SrZrO₃–Ba₀.₅Ca₀.₅TiO₃ heterointerface, (001) orientation, at the in-plane lattice constant of SrTiO₃
functional: an ML model of a dielectric-dependent hybrid+SOC
remark: this method failed a lab check
band offset VBM(SrZrO₃) − VBM(Ba₀.₅Ca₀.₅TiO₃): -0.70 eV

AgTa₀.₇₅Nb₀.₂₅O₃–PbTiO₃ heterointerface, (001) orientation, at the in-plane lattice constant of SrSn₀.₇₅Ti₀.₂₅O₃
functional: an ML model of a dielectric-dependent hybrid+SOC
remark: this method failed a lab check
band offset VBM(AgTa₀.₇₅Nb₀.₂₅O₃) − VBM(PbTiO₃): -0.48 eV

Ba0.5Sr0.5Sn0.25Ge0.75O3/BaSnO3 on K0.5Ag0.5SbO3(001)
functional: an ML model of a dielectric-dependent hybrid+SOC
remark: this method failed a lab check
band offset VBM(Ba₀.₅Sr₀.₅Sn₀.₂₅Ge₀.₇₅O₃) − VBM(BaSnO₃): 0.69 eV

SrSn0.75Ge0.25O3/NaSbO3 on SrTiO3(001)
functional: an ML model of a dielectric-dependent hybrid+SOC
remark: this method failed a lab check
band offset VBM(SrSn₀.₇₅Ge₀.₂₅O₃) − VBM(NaSbO₃): 0.33 eV

SrZr₀.₇₅Sn₀.₂₅O₃–SrZrO₃ heterointerface, (001) orientation, at the in-plane lattice constant of SrTiO₃
functional: an ML model of a dielectric-dependent hybrid+SOC
remark: this method failed a lab check
band offset VBM(SrZr₀.₇₅Sn₀.₂₅O₃) − VBM(SrZrO₃): -0.06 eV

Ca₀.₅Pb₀.₅ZrO₃–SrSnO₃ heterointerface, (001) orientation, at the in-plane lattice constant of Ba₀.₅Sr₀.₅Zr₀.₇₅Sn₀.₂₅O₃
functional: an ML model of a dielectric-dependent hybrid+SOC
remark: this method failed a lab check
band offset VBM(Ca₀.₅Pb₀.₅ZrO₃) − VBM(SrSnO₃): 1.49 eV

β-Al₀.₂₅In₀.₅Ga₁.₂₅O₃–β-(Al₀.₁₂₅Ga₀.₈₇₅)₂O₃ heterointerface, (010) orientation, at the in-plane lattice constant of β-AlGaO₃
functional: an ML model of a dielectric-dependent hybrid+SOC
remark: this method failed a lab check
band offset VBM(β-Al₀.₂₅In₀.₅Ga₁.₂₅O₃) − VBM(β-Al₀.₂₅Ga₁.₇₅O₃): 0.19 eV

β-Al₀.₇₅In₀.₅Ga₀.₇₅O₃–β-(Al₀.₂₅Ga₀.₇₅)₂O₃ heterointerface, (2̄01) orientation, at the in-plane lattice constant of β-Al₀.₇₅Ga₁.₂₅O₃
functional: an ML model of a dielectric-dependent hybrid+SOC
remark: this method failed a lab check
band offset VBM(β-Al₀.₇₅In₀.₅Ga₀.₇₅O₃) − VBM(β-Al₀.₅Ga₁.₅O₃): 0.40 eV

KNbO₃–AgTa₀.₅Nb₀.₅O₃ heterointerface, (001) orientation, at the in-plane lattice constant of PbZr₀.₂₅Ge₀.₇₅O₃
functional: an ML model of a dielectric-dependent hybrid+SOC
remark: this method failed a lab check
band offset VBM(KNbO₃) − VBM(AgTa₀.₅Nb₀.₅O₃): -0.70 eV

BaTiO₃–Ba₀.₅Ca₀.₅TiO₃ heterointerface, (001) orientation, at the in-plane lattice constant of BaTiO₃
functional: an ML model of a dielectric-dependent hybrid+SOC
remark: this method failed a lab check
band offset VBM(BaTiO₃) − VBM(Ba₀.₅Ca₀.₅TiO₃): 0.09 eV

KNbO3/KTa0.5Nb0.5O3 on Ba0.5Pb0.5ZrO3(001)
functional: an ML model of a dielectric-dependent hybrid+SOC
remark: this method failed a lab check
band offset VBM(KNbO₃) − VBM(KTa₀.₅Nb₀.₅O₃): 0.16 eV

LaAlO₃–KNb₀.₅Sb₀.₅O₃ heterointerface, (001) orientation, at the in-plane lattice constant of SrTiO₃
functional: an ML model of a dielectric-dependent hybrid+SOC
remark: this method failed a lab check
band offset VBM(LaAlO₃) − VBM(KNb₀.₅Sb₀.₅O₃): 0.42 eV